These calculated values have been blurred a little, so none is exact

approximate HSE06 predicts that a Vac(Ga)-F(i) pair in GaN (remark: v_Ga–F_i(-4) may not be converged; v_Ga–F_i can rearrange into a lower defect) has an E(2-/4-) - E_VBM of 3.21 eV.

approximate r2SCAN gives B(i) migration in tetragonal SnO (P4/nmm) (+1 charge state) (remark: r2SCAN's barrier changed by +0.57 eV from the smaller supercell to the larger, so it may not be converged in the cell's size) a migration barrier in the (0 0 1) plane of 1.24 eV.

approximate HSE06 predicts that a C(N)-Ti(Al) pair in AlN (remark: C_N–Ti_Al(+4) may not be converged) has an E_CBM - E(4+/1+) of 5.93 eV.

approximate HSE06 gives a B(N)-Vac(N) pair in h-BN a complex binding energy for neutral pair from neutral constituents (positive if bound) of 2.21 eV.

approximate HSE06 predicts that a Ga(As)-Li(i) pair in GaAs has a complex binding energy for neutral pair from neutral constituents (positive if bound) of 1.67 eV.

approximate HSE06 gives Ga on Si's site next to Mg on Si's site in 4H-SiC (P63mc) a complex binding energy for Ga(Si)[1-] + Mg(Si)[2-] -> (Ga(Si)-Mg(Si))[3-] (positive if bound) of -0.99 eV.

approximate HSE06 predicts that a Mg(Zn)-Si(Zn) pair in ZnO has a complex binding energy for Fermi energy at the conduction band edge (positive if bound) of -0.35 eV.

approximate HSE06 gives a N(P)-Vac(P) pair in GaP (remark: N_P–v_P can rearrange into a lower defect; v_P can rearrange into a lower defect) a complex binding energy for N(P)[0] + Vac(P)[3+] -> (N(P)-Vac(P))[3+] (positive if bound) of 0.34 eV.

approximate HSE06 predicts that a F(O)-Vac(O) pair in HfO2 (Pca2_1) has an E(0/1-) - E_VBM of 5.43 eV.

approximate HSE06 predicts that a Ge(Si)-N(Si) pair in Si has an E(1+/0) - E_VBM of -0.18 eV.

approximate r2SCAN gives Cu migration by the interstitial mechanism in CaF2 (Fm-3m) (fluorite-type, charge +2, unpaired electrons: 1) an Em (3D) of 2.15 eV.

approximate HSE06 gives Cr(i) migration in anatase TiO2 (I4_1/amd) (+3 charge state, unpaired electrons: 3) an Em (3D) of 1.18 eV.

approximate r2SCAN gives Zn(i) migration in ordered zinc-blende InGaAs2 (P-4m2) (+2 charge state) a migration barrier in the (0 0 1) plane of 1.03 eV.

approximate HSE06 predicts that a Vac(O)-Vac(O) pair in m-ZrO2 has an E(1+/0) - E_VBM of 4.15 eV.

approximate HSE06 predicts that a Be(In)-O(P) pair in InP has a complex binding energy for Be(In)[1-] + O(P)[1+] -> (Be(In)-O(P))[0] (positive if bound) of 0.63 eV.

approximate r2SCAN gives Sb migration by the interstitial mechanism in Ga2O3 (C2/m) (β-phase, charge +3) an energy barrier for migration along [0 1 0] of 0.77 eV.